Estimated by a model fitted to DFT

compound & functional & remark & work of separation (WoS) [J/m²] \\
\hline
Nb3Te (111) on top of Sr2ZnN2 (001) & ML-estimated r2SCAN+rVV10 & this method failed a lab check: work of separation & 2.34 \\
Fm-3m Rh2P(111) on Fm-3m Tl2PtCl6(111) & ML-estimated r2SCAN+rVV10 & this method failed a lab check: work of separation & 0.99 \\
TiSe2 (0001) on top of Co2Si (001) & ML-estimated r2SCAN+rVV10 & - & 1.25 \\
Rh (100) on top of Bi2GeO5 (110) & ML-estimated r2SCAN+rVV10 & this method failed a lab check: work of separation & 1.67 \\